formula & space group & method & remark & estimated lowest direct bandgap [eV] \\
\hline
KGaV2O7 & P-1 & ML-DFT (r2SCAN) & - & 3.28 \\
LaBaIrH6 & F-43m & ML-DFT (r2SCAN) & - & 1.72 \\
CaNi$_2$V$_2$O$_8$ & R$\bar{3}$, No. 148 & ML-r2SCAN+U & - & 3.22 \\
TiBe$_2$O$_4$ & R$\bar{3}$, No. 148 & ML-r2SCAN+U & - & 4.58 \\
CoB$_2$O$_4$ & Cc, No. 9 & ML-r2SCAN+U & - & 3.45 \\
InAu$_2$BS$_4$ & P1, No. 1 & ML-hybrid DFT (HSE06) & - & 2.20 \\
PtAs$_2$ & Pbcn, No. 60 & ML-DFT (r2SCAN) & - & 0.70 \\
CoCs$_3$F$_6$ & P$\bar{1}$, No. 2 & ML-r2SCAN+U & - & 2.47 \\
ordered Na$_{0.5}$Li$_{0.5}$Cr$_3$Se$_5$ & Imm2, No. 44 & ML-hybrid DFT (HSE06) & - & 1.34 \\
Bi$_{10}$H$_{10}$N$_4$O$_2$S$_2$ & P$\bar{1}$, No. 2 & ML-r2SCAN+rVV10 & - & 1.65 \\
Zn$_2$ScO$_6$P & C2/c, No. 15 & ML-DFT (r2SCAN) & - & 3.96 \\
ZrPbO$_4$ & I4$_1$/a, No. 88 & ML-r2SCANh & - & 2.88 \\
Ga$_5$Ba$_3$Te$_2$F$_{17}$ & P2$_1$2$_1$2$_1$, No. 19 & ML-hybrid DFT (HSE06) & - & 4.05 \\
Sn$_{15}$MnNi$_{16}$O$_{48}$ & R3, No. 146 & ML-r2SCAN+U & - & 2.10 \\
ErH6B & Pmmn & ML-hybrid DFT (HSE06) & 4f levels left out & 2.73 \\
NpBiNa$_2$Se$_4$ & Cc, No. 9 & ML-hybrid DFT (HSE06) & - & 1.70 \\
Sr4CaCu2O6(CO3) & Pmm2 & ML-r2SCAN+U+rVV10 & - & 1.09 \\
CoSrCl$_4$ & I4$_1$/amd, No. 141 & ML-r2SCAN+U+rVV10 & - & 3.73 \\
ordered Ba$_{0.8}$Ca$_{0.2}$Cl$_2$ & Immm, No. 71 & ML-DFT (r2SCAN) & - & 5.65 \\
Cs2TcI2Br4 & I4/mmm & ML-hybrid DFT (HSE06) & - & 2.34 \\
Li4PbPtO6 & C2 & ML-hybrid DFT (HSE06) & - & 3.50 \\
CuB2O4 & Cmc21 & ML-GW (G₀W₀@r2SCAN) & - & 3.32 \\
Ga$_4$GeSb$_2$Te & I$\bar{4}$, No. 82 & ML-HSE06+D3 & - & 0.93 \\
BaAuO$_2$ & R$\bar{3}$m, No. 166 & ML-DFT (r2SCAN) & - & 1.20 \\